Estimates for ideal, clean interfaces

estimated r2SCAN+rVV10 predicts that a film of rhombohedral KTbS₂ (0001) on trigonal CaMg₂Sb₂ (0001) has a work of separation of 0.29 J/m². estimated r2SCAN+rVV10 predicts that P6/mmm ZrB2(0001) on P21/c Pt5Se4(001) has a work of separation of 3.57 J/m². estimated r2SCAN+rVV10 gives a film of zircon-type CaCrO₄ (101) on tetragonal CdSnAs₂ (110) a work of separation of 0.55 J/m². estimated r2SCAN+rVV10 gives a film of hexagonal PtSn (10-10) on rhombohedral RbLuSe₂ (0001) (remark: this method failed a lab check: work of separation) a work of separation of 0.41 J/m². estimated r2SCAN+rVV10 predicts that a film of β′-NbRu (101) on tetragonal Nb₅Te₄ (100) has a work of separation of 1.47 J/m². estimated r2SCAN+rVV10 predicts that a film of cubic GaAs (110) on half-Heusler NdPdBi (110) has a work of separation of 1.14 J/m². estimated r2SCAN+rVV10 predicts that a film of rhombohedral Sb (01-15) on tetragonal BaNb₄O₆ (001) has a work of separation of 0.73 J/m². estimated r2SCAN+rVV10 predicts that a Cr (110)/Si-terminated Mo₃Si (110) (A15 type) stack (remark: this method has passed no lab check, and failed one on pairs that react) has a work of separation of 4.29 J/m². estimated r2SCAN+rVV10 gives a film of cubic Fe₃O₄ (100) on cubic MgRh₂O₄ (100) (remark: this method failed a lab check: work of separation) a work of separation of 3.78 J/m². estimated r2SCAN+rVV10 gives a film of 413 MAX phase AlTi₄N₃ (0001) on antiperovskite Ti₃InN (111) a work of separation of 5 J/m². estimated r2SCAN+rVV10 gives a film of scheelite CaWO₄ (001) on cubic BeSe (100) a work of separation of 1.11 J/m². estimated r2SCAN+rVV10 gives Ti(0001) on Mo-ended Mo3Si(001) (A15 structure) (remark: this method has passed no lab check, and failed one on pairs that react) a work of separation of 4.75 J/m². estimated r2SCAN+rVV10 predicts that I41/amd Sn(101) on Cmcm LaRh(001) has a work of separation of 2.24 J/m². estimated r2SCAN+rVV10 predicts that a film of cubic CoSi₂ (110) on C15 YPt₂ (110) has a work of separation of 3.4 J/m². estimated r2SCAN+rVV10 predicts that a film of bcc Mo (110) on β-BaCu₄S₃ (021) (remark: this method failed a lab check: work of separation) has a work of separation of 2.71 J/m². estimated r2SCAN+rVV10 predicts that a Sr (111)/BaO-terminated BaSnO₃ (001) (cubic perovskite type) stack (remark: this method failed a lab check: a work of adhesion's change between two substrates) has a work of separation of 0.81 J/m². estimated r2SCAN+rVV10 predicts that a film of CsCl-type LiTl (100) on body-centered tetragonal In (101) has a work of separation of 1.17 J/m². estimated r2SCAN+rVV10 predicts that P63/mmc Zr(10-10) on R-3m Bi(01-12) has a work of separation of 2.5 J/m². estimated r2SCAN+rVV10 predicts that a film of trigonal MgI₂ (0001) on rhombohedral NdAlO₃ (10-11) has a work of separation of 0.31 J/m². estimated r2SCAN+rVV10 predicts that a film of hexagonal WS₂ (0001) on rhombohedral CrBr₃ (0001) has a work of separation of 0.24 J/m². estimated r2SCAN+rVV10 predicts that Fd-3m LaPt2(111) on I4/mcm Pt3Ge(101) has a work of separation of 3.69 J/m². estimated r2SCAN+rVV10 gives a Ca (111)/VB (101) (CrB type) stack (remark: this method has passed no lab check, and failed one on pairs that react) a work of separation of 2.39 J/m². estimated r2SCAN+rVV10 predicts that a film of cubic NdSe (100) on hexagonal BN (0001) (remark: this method failed a lab check: work of separation) has a work of separation of 0.36 J/m². estimated r2SCAN+rVV10 gives a film of tetragonal TiAl (101) on hexagonal Zr₃Al₃C₅ (0001) a work of separation of 2.9 J/m². estimated r2SCAN+rVV10 gives a film of orthorhombic CsPbBr₃ (010) on tetragonal Cu₂CdGeSe₄ (001) a work of separation of 0.35 J/m². estimated r2SCAN+rVV10 gives a film of orthorhombic Sr₂Nb₂O₇ (010) on cubic TlBr (110) a work of separation of 0.68 J/m². estimated r2SCAN+rVV10 predicts that a film of orthorhombic SrRuO₃ (010) on hexagonal Ni₃N (0001) has a work of separation of 3.08 J/m². estimated r2SCAN+rVV10 gives a film of monoclinic Pd₇Se₂ (10-1) on fcc Pb (100) a work of separation of 2.01 J/m². estimated r2SCAN+rVV10 gives a film of orthorhombic Fe₃Al₂Si₄ (001) on cubic LiCl (100) (remark: this method failed a lab check: work of separation) a work of separation of 0.53 J/m². estimated r2SCAN+rVV10 gives P-3m1 MgAl2C2(10-11) on R-3m RbNdS2(10-11) a work of separation of 0.48 J/m². estimated r2SCAN+rVV10 predicts that a film of hexagonal Zr₅Al₃C (10-10) on orthorhombic LaScO₃ (001) (remark: this method failed a lab check: work of separation) has a work of separation of 1.85 J/m². estimated r2SCAN+rVV10 gives Fd-3m LiGa(110) on Pnnm RuAs2(001) (remark: this method failed a lab check: work of separation) a work of separation of 2.08 J/m².